Surrogate-model predictions

| Crystal | Theory | Remark | Result |
|---|---|---|---|
| body-centered cubic Nb(110)/β-Zr2N2S(0001) junction | estimated r2SCAN+rVV10 | this method failed a lab check: work of separation | work per unit area to separate the interface into two free surfaces 3.3 J/m^2 |
| orthorhombic Ti6Ge5(010)/rhombohedral perovskite LaCuO3(01-12) junction | estimated r2SCAN+rVV10 | - | work per unit area to separate the interface into two free surfaces 5.8 J/m^2 |
| cubic Laves phase YRh2(111)/MAX-phase Ti2GaN(0001) junction | estimated r2SCAN+rVV10 | - | work per unit area to separate the interface into two free surfaces 3.8 J/m^2 |
| body-centered cubic Li(100)/body-centered cubic K(100) junction | estimated r2SCAN+rVV10 | - | work per unit area to separate the interface into two free surfaces 0.4 J/m^2 |
| trigonal MgCl2(0001)/hexagonal GaN(0001)B junction | estimated r2SCAN+rVV10 | - | work per unit area to separate the interface into two free surfaces 0.3 J/m^2 |
| TaN(10-11) [P-6m2]/cubic La2O3(110) junction | estimated r2SCAN+rVV10 | this method failed a lab check: work of separation | work per unit area to separate the interface into two free surfaces 2.8 J/m^2 |
| orthorhombic SrCaSn(100)/TiO2(101) [I41/amd] junction | estimated r2SCAN+rVV10 | - | work per unit area to separate the interface into two free surfaces 1.3 J/m^2 |
| tetragonal NbP(001)/cubic Ta3Al2C(100) junction | estimated r2SCAN+rVV10 | - | work per unit area to separate the interface into two free surfaces 4.3 J/m^2 |
| Tl(0001) on LiCl(001) (rock salt structure) | estimated r2SCAN+rVV10 | this method failed a lab check: a work of adhesion's change between two substrates | reversible work per unit area to separate the interface into two free surfaces 0.3 J/m^2 |
| hexagonal La(0001)/body-centered cubic K(111) junction | estimated r2SCAN+rVV10 | - | work per unit area to separate the interface into two free surfaces 0.6 J/m^2 |
| cubic Na2Se(110)/cubic TiNiSn(110) junction | estimated r2SCAN+rVV10 | - | work per unit area to separate the interface into two free surfaces 1.1 J/m^2 |
| tetragonal MnPd(110)/hexagonal MgTe(10-10) junction | estimated r2SCAN+rVV10 | this method failed a lab check: work of separation | work per unit area to separate the interface into two free surfaces 1.2 J/m^2 |